Values estimated by a neural network for materials that may not exist (not calculations):

| Crystal | Symmetry | Case | Method | Remark | Result |
|---|---|---|---|---|---|
| TiB2/CdZnTe2(110) | - | - | ML-r²SCAN with HSE06 band edges | this method failed a lab check | electron barrier 0.46 eV |
| Na3BAs2 | Immm | (110) surface | ML-r²SCAN+rVV10 | - | ionization energy 3.61 eV |